Learned estimates of DFT results for real and hypothetical materials

Q: What does ML-HSE06+D3 give for praseodymium scandium oxide in No. 62 (remark: 4f levels left out)?
A: The predicted bandgap is 6.10 eV.